Machine-learning estimates, not calculations

formula	space group	system	theory	remark	result
sapphire (Al2O3)	-	lanthanum atom occupying an aluminum site paired with lithium replacing an aluminum atom	ML-predicted HSE06	shallow levels aren't counted	0/-1 ionization level above the VBM 1.71 eV
monoclinic HfO2	P21/c	sodium atom occupying a hafnium site paired with a sulfur atom occupying an oxygen site	ML-HSE06	shallow levels aren't counted	location of ε(-1/-3) above the valence band edge 2.96 eV
zinc-blende ZnSe	F-43m	one Na atom in place of a host Zn atom with As substituting for Se as its nearest neighbour	estimated HSE06	shallow levels aren't counted	transition level above valence band (-1/-2) 1.32 eV
wurtzite AlN	-	vanadium interstitial paired with a lithium interstitial	ML-estimated hybrid DFT (HSE06)	shallow levels aren't counted	(0/-1) thermodynamic transition level above the valence band edge 5.58 eV
4H-SiC	-	substitutional S on the C site paired with one Cu atom in an interstitial position at nearest-neighbour distance	estimated HSE06	shallow levels aren't counted	transition level for +3/+1 relative to the VBM 1.48 eV
HfZrO4	Pc	one Cu atom in place of a host Zr atom paired with the Be-on-Zr substitution at nearest-neighbour distance, an ordered alloy	ML-HSE06	shallow levels aren't counted	transition level above valence band (+1/0) 0.69 eV
beta-Ga2O3	C2/m	complex of one As atom in place of a host O atom and a single Ga vacancy at nearest-neighbour separation	surrogate HSE06	shallow levels aren't counted	transition level above valence band (-3/-4) 4.03 eV
wurtzite GaN	P63mc	one Ni atom in an interstitial position and Ta substituting for Ga on neighbouring sites	surrogate HSE06	shallow levels aren't counted	thermodynamic charge transition level (+3/+2) from the valence band 0.65 eV
diamond	-	interstitial Ni next to substitutional S on the C site	estimated HSE06	shallow levels aren't counted	+2/+1 level relative to the VBM 1.15 eV
Si2N2O	Cmc21	complex of indium substituting for silicon and an indium atom occupying a silicon site	ML-estimated HSE06	shallow levels aren't counted	location of ε(+1/0) above the valence band edge 0.21 eV
bixbyite In2O3	-	Ca on In's site next to interstitial C	ML-HSE06	shallow levels aren't counted	E(+3/+1) − E_VBM 2.36 eV
diamond cubic Si	Fd-3m	substitutional Se on the Si sublattice beside Sb at a Si site	ML-estimated HSE06	shallow levels aren't counted	ε(+1/0) above the valence band maximum 1.02 eV
rutile SnO2	P42/mnm	C interstitial adjacent to the O vacancy	ML-HSE06	shallow levels aren't counted	ε(+4/+2) − E_V 1.68 eV
tetragonal SrTiO3	-	Nb on Sr's site next to Se on O's site	ML-HSE06	shallow levels aren't counted	position of the +2/+1 level above the VBM 2.74 eV
rhombohedral LaAlO3	-	complex of a Cu atom occupying a La site and Fe on the La site	surrogate HSE06	shallow levels aren't counted	energy of the +1/0 transition above the valence band top 0.64 eV
bixbyite Sc2O3	-	As on the Sc site next to a Mg atom occupying a Sc site	ML-predicted HSE06	shallow levels aren't counted	-1/-3 level, VBM-referenced 4.72 eV
cubic BAs	-	nearest-neighbor pair of Sc substituting for B and K substituting for B	ML-HSE06	shallow levels aren't counted	(0/-1) level measured from the valence band maximum 1.08 eV
cubic Y2O3	Ia-3	first-neighbour pair formed by interstitial Cl and substitutional Ti on the Y site	surrogate HSE06	shallow levels aren't counted	thermodynamic charge transition level (+1/0) from the valence band 2.38 eV
monoclinic ZrO2	P21/c	Ba occupying one Zr site with Sn on the Zr sublattice as its nearest neighbour	ML-estimated HSE06	shallow levels aren't counted	0/-2 thermodynamic level (from VBM) 1.74 eV
α-Ge	-	substitutional Ag on the Ge site and one Si atom in place of a host Ge atom on neighbouring sites	ML-estimated HSE06	shallow levels aren't counted	ε(-1/-2) above the valence band maximum 0.59 eV
bulk 2H-WSe2	-	nearest-neighbor pair of a vacancy on the selenium site and a Te_Se substitution	estimated HSE06	shallow levels aren't counted	ε(0/-1) referenced to the valence band edge 1.08 eV
α-quartz SiO2	P3221	Ca at a site normally held by Si as a nearest neighbour of a single Te atom replacing O	ML-estimated HSE06	shallow levels aren't counted	0/-1 level relative to the VBM 3.92 eV
rutile (TiO2)	-	F_O-S_O pair	estimated HSE06	shallow levels aren't counted	ε(+3/+1) − E_V 1.5 eV
bulk 2H-WS2	-	K interstitial paired with the C-on-S substitution at nearest-neighbour distance	estimated HSE06	shallow levels aren't counted	transition level above valence band (0/-1) 0.77 eV